Properties predicted by machine learning for possibly hypothetical materials (not calculations):

We ran ML-DFT (r2SCAN) on ZnHg5Pt4Rh2 in Cmmm and found that its interband ε2 (5 eV) is 6.72.
We ran ML-DFT (r2SCAN) on CaSrZn2Al in P21/c and found that its interband ε2 (5 eV) is 4.03.